Predictions of a model fitted to DFT for real and hypothetical materials (not first-principles results).

When the (10-10) surface of LaHg (P63/mmc) is calculated with ML-DFT-r2SCAN, the electron work function is 3.0 eV. We ran ML-r2SCAN+rVV10 with HSE06 band edges on Imm2 Cu2GeTe3(010) on Pmc21 AlGaN2(010) [wurtzite (10-10)] (remark: this method failed a lab check) and found that its n-SBH is 2.1 eV. We ran ML-r2SCAN+rVV10 on tetragonal ordered Ba0.75Sr2.25TaAs3O (No. 122) (at T = 300 K) and found that its isotopically pure lattice thermal conductivity is 1.5 W/(m·K). When orthorhombic Cu2KRb6Sb4Sc (No. 21) is calculated with ML-r2SCAN+rVV10, the hole effective mass is 2.8 m₀.